Estimates for ideal, clean interfaces

{"formula": "trigonal Ge2Sb2Te5(0001)/rhombohedral Ga2O3(0001) interface", "xc": "ML-predicted r2SCAN+rVV10", "work per unit area to separate the interface into two free surfaces [J/m^2]": 0.41}
{"formula": "Cmcm HfTe5(010) on F-43m BeTe(111)B", "xc": "ML-predicted r2SCAN+rVV10", "remark": "this method failed a lab check: work of separation", "work per unit area to separate the interface into two free surfaces [J/m^2]": 0.16}
{"formula": "cubic Rb2Se(110)/cubic BAs(110) interface", "xc": "ML-predicted r2SCAN+rVV10", "work per unit area to separate the interface into two free surfaces [J/m^2]": 0.64}
{"formula": "P-6m2 TaN(10-10) on Pm-3n V3Sb(110)", "xc": "ML-predicted r2SCAN+rVV10", "work per unit area to separate the interface into two free surfaces [J/m^2]": 3.89}
{"formula": "Ruddlesden-Popper Ca3Ti2O7(100)/chalcopyrite CaGeN2(001) interface", "xc": "ML-predicted r2SCAN+rVV10", "work per unit area to separate the interface into two free surfaces [J/m^2]": 2.02}
{"formula": "P21/m Nb2Se3(10-1) on F-43m TiPtGe(110)", "xc": "ML-predicted r2SCAN+rVV10", "remark": "this method failed a lab check: work of separation", "work per unit area to separate the interface into two free surfaces [J/m^2]": 1.35}
{"formula": "fcc Pt(100)/cubic KMgF3(100) interface", "xc": "ML-predicted r2SCAN+rVV10", "remark": "this method failed a lab check: work of separation", "work per unit area to separate the interface into two free surfaces [J/m^2]": 0.61}
{"formula": "TiSi2(010) (Cmcm)/rhombohedral GaF3(01-12) interface", "xc": "ML-predicted r2SCAN+rVV10", "remark": "this method failed a lab check: work of separation", "work per unit area to separate the interface into two free surfaces [J/m^2]": 1.54}
{"formula": "CuZn(110)–MgAl2O4(001) (spinel structure) interface", "xc": "ML-predicted r2SCAN+rVV10", "remark": "this method failed a lab check: a work of adhesion's change between two substrates", "reversible work per unit area to separate the interface into two free surfaces [J/m^2]": 0.59}
{"formula": "hexagonal NiSb(10-11)/tetragonal SrS2(001) interface", "xc": "ML-predicted r2SCAN+rVV10", "remark": "this method failed a lab check: work of separation", "work per unit area to separate the interface into two free surfaces [J/m^2]": 1.83}
{"formula": "tetragonal RuIn3(101)/cubic Y2Ti2O7(110) interface", "xc": "ML-predicted r2SCAN+rVV10", "work per unit area to separate the interface into two free surfaces [J/m^2]": 1.12}
{"formula": "cubic NbC(100)/hexagonal Mo2GaC(0001) interface", "xc": "ML-predicted r2SCAN+rVV10", "work per unit area to separate the interface into two free surfaces [J/m^2]": 4.01}
{"formula": "Pm-3m MgPd(100) on P-42m AgIn5Se8(001)", "xc": "ML-predicted r2SCAN+rVV10", "remark": "this method failed a lab check: work of separation", "work per unit area to separate the interface into two free surfaces [J/m^2]": 1.32}
{"formula": "hexagonal WC(10-10)/cubic ZrIr3(110) interface", "xc": "ML-predicted r2SCAN+rVV10", "work per unit area to separate the interface into two free surfaces [J/m^2]": 5.24}
{"formula": "cubic Ta3Al2C(110)/cubic SrCl2(110) interface", "xc": "ML-predicted r2SCAN+rVV10", "remark": "this method failed a lab check: work of separation", "work per unit area to separate the interface into two free surfaces [J/m^2]": 0.9}
{"formula": "CsCl-type NdCd(110)/orthorhombic Cu3Sn(100) interface", "xc": "ML-predicted r2SCAN+rVV10", "work per unit area to separate the interface into two free surfaces [J/m^2]": 2.1}
{"formula": "I4/mcm Nb5Si3(110) on Pm-3m NdHg(100)", "xc": "ML-predicted r2SCAN+rVV10", "work per unit area to separate the interface into two free surfaces [J/m^2]": 2.99}
{"formula": "matlockite-type PbBrF(001)/antifluorite K2Te(111) interface", "xc": "ML-predicted r2SCAN+rVV10", "work per unit area to separate the interface into two free surfaces [J/m^2]": 0.17}
{"formula": "CrB-type NiB(010)/orthorhombic Pd2B(010) interface", "xc": "ML-predicted r2SCAN+rVV10", "work per unit area to separate the interface into two free surfaces [J/m^2]": 2.96}
{"formula": "orthorhombic Ir2Si(100)/cubic Ge(100) interface", "xc": "ML-predicted r2SCAN+rVV10", "remark": "this method failed a lab check: work of separation", "work per unit area to separate the interface into two free surfaces [J/m^2]": 4.09}
{"formula": "tetragonal YSi2(001)/tetragonal BiOBr(001) interface", "xc": "ML-predicted r2SCAN+rVV10", "remark": "this method failed a lab check: work of separation", "work per unit area to separate the interface into two free surfaces [J/m^2]": 0.45}
{"formula": "tetragonal W5Si3(110)/tetragonal MoO2(101) interface", "xc": "ML-predicted r2SCAN+rVV10", "work per unit area to separate the interface into two free surfaces [J/m^2]": 2.95}
{"formula": "orthorhombic Y4C5(100)/tetragonal CoPt(100) interface", "xc": "ML-predicted r2SCAN+rVV10", "work per unit area to separate the interface into two free surfaces [J/m^2]": 2.46}
{"formula": "P6/mmm MgB2(0001) on Pm-3m ScPt(111)", "xc": "ML-predicted r2SCAN+rVV10", "work per unit area to separate the interface into two free surfaces [J/m^2]": 4.08}
{"formula": "tetragonal CuInSe2(110)/rhombohedral SrCN2(01-12) interface", "xc": "ML-predicted r2SCAN+rVV10", "work per unit area to separate the interface into two free surfaces [J/m^2]": 0.79}
{"formula": "Cmcm TaB(010) on P212121 GeF2(011)", "xc": "ML-predicted r2SCAN+rVV10", "remark": "this method failed a lab check: work of separation", "work per unit area to separate the interface into two free surfaces [J/m^2]": 3.31}
{"formula": "hexagonal Tm(0001)/cubic TiRu(110) interface", "xc": "ML-predicted r2SCAN+rVV10", "work per unit area to separate the interface into two free surfaces [J/m^2]": 3.63}
{"formula": "Pm-3m PrHg(110) on Pm-3m Fe4N(111)", "xc": "ML-predicted r2SCAN+rVV10", "work per unit area to separate the interface into two free surfaces [J/m^2]": 2.93}
{"formula": "orthorhombic GeSe(100)/orthorhombic BeSiN2(010) interface", "xc": "ML-predicted r2SCAN+rVV10", "work per unit area to separate the interface into two free surfaces [J/m^2]": 0.66}
{"formula": "C15 YNi2(100)/rhombohedral CaCN2(01-12) interface", "xc": "ML-predicted r2SCAN+rVV10", "remark": "this method failed a lab check: work of separation", "work per unit area to separate the interface into two free surfaces [J/m^2]": 0.99}
{"formula": "TaN(10-11) (P-6m2)/tetragonal V3B2(110) interface", "xc": "ML-predicted r2SCAN+rVV10", "work per unit area to separate the interface into two free surfaces [J/m^2]": 5.89}
{"formula": "cubic Tm2O3(110)/cubic C(100) interface", "xc": "ML-predicted r2SCAN+rVV10", "work per unit area to separate the interface into two free surfaces [J/m^2]": 2.12}